Estimated by a model fitted to DFT

{"formula": "cubic RbF(100)/tetragonal Sm₂O₂Te(103) interface", "xc": "surrogate r2SCAN+rVV10", "separation work [J/m²]": 0.5}
{"formula": "TiO₂(112) [I4₁/amd]/orthorhombic InS(100) interface", "xc": "surrogate r2SCAN+rVV10", "separation work [J/m²]": 0.3}
{"formula": "hexagonal Tc(10-10)/cubic TiIr₃(100) interface", "xc": "surrogate r2SCAN+rVV10", "separation work [J/m²]": 5.8}
{"formula": "P4/mmm CoPt(100) on F-43m GaN(110)", "xc": "surrogate r2SCAN+rVV10", "remark": "this method failed a lab check: work of separation", "separation work [J/m²]": 2.4}
{"formula": "Fm-3m Cu(100) on I4/m Ti5Se4(110)", "xc": "surrogate r2SCAN+rVV10", "separation work [J/m²]": 1.5}
{"formula": "Al(001)/N-terminated tungsten carbide-structured TaN(10−12)", "xc": "surrogate r2SCAN+rVV10", "remark": "this method has passed no lab check, and failed one on pairs that react", "ideal work of separation (W_sep) [J/m²]": 2.6}
{"formula": "wurtzite CuI(11-20)/monoclinic TiS₃(001) interface", "xc": "surrogate r2SCAN+rVV10", "separation work [J/m²]": 0.2}
{"formula": "P63/mmc Hf(10-10) on I41md NbAs(001)", "xc": "surrogate r2SCAN+rVV10", "separation work [J/m²]": 4.4}
{"formula": "tetragonal W₅Si₃(110)/hexagonal Tm(10-11) interface", "xc": "surrogate r2SCAN+rVV10", "separation work [J/m²]": 3.6}
{"formula": "rhombohedral MoS₂(0001)/cubic Li₂Se(111) interface", "xc": "surrogate r2SCAN+rVV10", "separation work [J/m²]": 0.3}
{"formula": "tetragonal Mn₃Ga(001)/tetragonal Ba₃TiS₅(001) interface", "xc": "surrogate r2SCAN+rVV10", "remark": "this method failed a lab check: work of separation", "separation work [J/m²]": 1}
{"formula": "hexagonal Mg(10-10)/monoclinic BiVO₄(010) interface", "xc": "surrogate r2SCAN+rVV10", "remark": "this method failed a lab check: work of separation", "separation work [J/m²]": 1.5}
{"formula": "hexagonal YGa₂(0001)/α-MoGe₂(100) interface", "xc": "surrogate r2SCAN+rVV10", "separation work [J/m²]": 3.2}
{"formula": "L21 Co₂MnSn(100)/hexagonal LaSeF(0001) interface", "xc": "surrogate r2SCAN+rVV10", "remark": "this method failed a lab check: work of separation", "separation work [J/m²]": 1.4}
{"formula": "β-W(110)/fcc Pt(100) interface", "xc": "surrogate r2SCAN+rVV10", "separation work [J/m²]": 6.2}
{"formula": "P42/mnm Bi2MgO6(100) on I4/mmm Ba2ZrS4(001)", "xc": "surrogate r2SCAN+rVV10", "separation work [J/m²]": 1.7}
{"formula": "Cr(110)/HfC(001)", "xc": "surrogate r2SCAN+rVV10", "remark": "this method has passed no lab check, and failed one on pairs that react", "ideal work of separation (W_sep) [J/m²]": 3.2}
{"formula": "orthorhombic Cu₃Sn(001)/D03 LaMg₃(100) interface", "xc": "surrogate r2SCAN+rVV10", "separation work [J/m²]": 2.1}
{"formula": "Pm-3m HoTl(111) on Cmcm CaAg(010)", "xc": "surrogate r2SCAN+rVV10", "separation work [J/m²]": 1.5}
{"formula": "cubic AlP(110)/orthorhombic LaGaO₃(100) interface", "xc": "surrogate r2SCAN+rVV10", "separation work [J/m²]": 2.1}
{"formula": "orthorhombic YSi(001)/1T-PtTe₂(0001) interface", "xc": "surrogate r2SCAN+rVV10", "separation work [J/m²]": 1}
{"formula": "L12 Ni₃Si(110)/orthorhombic CsCuO(100) interface", "xc": "surrogate r2SCAN+rVV10", "remark": "this method failed a lab check: work of separation", "separation work [J/m²]": 1.7}
{"formula": "cubic Ni₃Ge(111)/rhombohedral ZnSnF₆(01-12) interface", "xc": "surrogate r2SCAN+rVV10", "remark": "this method failed a lab check: work of separation", "separation work [J/m²]": 0.4}
{"formula": "half-Heusler TaRuSb(100)/tetragonal SrHBr(001) interface", "xc": "surrogate r2SCAN+rVV10", "separation work [J/m²]": 0.7}